ML-r²SCAN+rVV10 predicts that P63/mcm Nb5N6(10-10) on Fm-3m RbCl(100) (remark: this method failed a lab check) has a work of separation of 0.82 J/m².
ML-r²SCAN+rVV10 predicts that trigonal Mg3Sb2(01-11) on rhombohedral B(10-11), coincidence cell 2 (remark: this method failed a lab check) has a work of separation of 1.97 J/m².
ML-r²SCAN+rVV10 gives orthorhombic MgB4(101) on TaN(10-10) [P-6m2] (remark: this method failed a lab check) a work of separation of 2.25 J/m².
ML-r²SCAN+rVV10 gives cubic NdHg(100) on cubic CsCl(110) (remark: this method failed a lab check) a work of separation of 0.49 J/m².
ML-r²SCAN+rVV10 predicts that Im-3m Cr(111) on Fm-3m Xe(110) (remark: this method failed a lab check) has a work of separation of 0.18 J/m².
ML-r²SCAN+rVV10 predicts that orthorhombic Co2Si(100) on cubic Ar(100), coincidence cell 3 (remark: this method failed a lab check) has a work of separation of 0.22 J/m².
ML-r²SCAN+rVV10 gives orthorhombic InGaN2(100) [wurtzite (11-20)] on orthorhombic GeSe(100) (remark: this method failed a lab check) a work of separation of 1.18 J/m².
ML-r²SCAN+rVV10 gives Fd-3m LuIr2(110) on Fm-3m SrF2(111) (remark: this method failed a lab check) a work of separation of 1.04 J/m².
ML-r²SCAN+rVV10 gives hexagonal AgAlO2(10-10) on hexagonal WS2(0001) (remark: this method failed a lab check) a work of separation of 0.39 J/m².
ML-r²SCAN+rVV10 predicts that Fm-3m RbF(100) on Pna21 BeSiN2(010) (remark: this method failed a lab check) has a work of separation of 1.07 J/m².
ML-r²SCAN+rVV10 predicts that cubic InSb(110) on tetragonal RbAlF4(100), coincidence cell 2 (remark: this method failed a lab check) has a work of separation of 0.26 J/m².
ML-r²SCAN+rVV10 predicts that rhombohedral Sr3P2O8(01-15) on tetragonal Zr3GeO8(001) (remark: this method failed a lab check) has a work of separation of 1.32 J/m².
ML-r²SCAN+rVV10 gives Pnma Nb2C(100) on P-421m BaS3(100), fit 3 (remark: this method failed a lab check) a work of separation of 3.57 J/m².
ML-r²SCAN+rVV10 gives TiSi2(001) [Fddd] on orthorhombic CuTe(001) (remark: this method failed a lab check) a work of separation of 0.89 J/m².
ML-r²SCAN+rVV10 predicts that P4/nmm BiOF(001) on P-1 Te3SeO8(001) (remark: this method failed a lab check) has a work of separation of 0.32 J/m².
ML-r²SCAN+rVV10 gives cubic SrTe(100) on hexagonal Pd2Ge(11-21) (remark: this method failed a lab check) a work of separation of 1.08 J/m².
ML-r²SCAN+rVV10 gives orthorhombic YSi(010) on cubic V(110) (remark: this method failed a lab check) a work of separation of 2.69 J/m².
ML-r²SCAN+rVV10 gives SiO2(001) [I-42d] on cubic Nb3Sn(111) (remark: this method failed a lab check) a work of separation of 2.71 J/m².
ML-r²SCAN+rVV10 predicts that orthorhombic CuSbS2(001) on orthorhombic InS(100), coincidence cell 2 (remark: this method failed a lab check) has a work of separation of 0.39 J/m².
ML-r²SCAN+rVV10 predicts that cubic ZnTe(110) on monoclinic Ba2Bi2O5(100) (remark: this method failed a lab check) has a work of separation of 0.54 J/m².
ML-r²SCAN+rVV10 gives cubic V(100) on cubic YZn(111) (remark: this method failed a lab check) a work of separation of 3.20 J/m².
ML-r²SCAN+rVV10 gives cubic Ac(111) on orthorhombic CuSe2(010) (remark: this method failed a lab check) a work of separation of 3.87 J/m².
ML-r²SCAN+rVV10 predicts that cubic VN(100) on hexagonal CaIn2P2(0001) (remark: this method failed a lab check) has a work of separation of 1.31 J/m².
ML-r²SCAN+rVV10 gives hexagonal LaGa2(0001) on rhombohedral RbLaS2(0001) (remark: this method failed a lab check) a work of separation of 0.44 J/m².